All values below are estimates from a machine-learned model of what the named method would give, not calculations or measurements. Some random noise has been added.

Evaluating the dopant segregation energy for B at an interstitial site at an interface site in the Sb/Si (111) stack (remark: an idealized interface) with estimated r2SCAN meta-GGA gives -2.5 eV.
In estimated r2SCAN meta-GGA, the best-site segregation energy (interface minus semiconductor interior) associated with a substitutional P atom sitting between the Gd3Si5 film and the Ge (110) surface (remark: an idealized interface) is -1.6 eV.
We consider the Al interstitial at the SiGe (001) face beneath a layer of Ni3Si (Cu3Au type) (remark: an idealized interface), for which the estimated r2SCAN meta-GGA segregation energy (dopant energy at the best interface site minus that inside the semiconductor) is about -2.9 eV.
For the Ti interstitial sitting between the ErSi (CrB type) film and the Si (110) surface (remark: an idealized interface), we find the estimated r2SCAN meta-GGA best-site segregation energy (interface minus semiconductor interior) to be -1.3 eV.
Using estimated r2SCAN meta-GGA, we find that the interface segregation energy (referenced to the dopant inside the semiconductor, negative if the best interface site attracts it) for the Mo_i defect sitting between the Na film and the SiGe (110) surface (remark: an idealized interface) is -1.61 eV.
Using estimated r2SCAN meta-GGA, we find that the bulk-to-interface segregation energy for Ga at a site normally held by Si at the interface between La3In and Si (001) (remark: an idealized interface) is -1.29 eV.
Estimated minimum segregation energy (interface minus semiconductor interior, at the most favourable site) for an extra Fe atom between lattice sites sitting between the Eu (bcc) film and the Si (001) surface (remark: an idealized interface) (estimated r2SCAN meta-GGA): -4.63 eV.
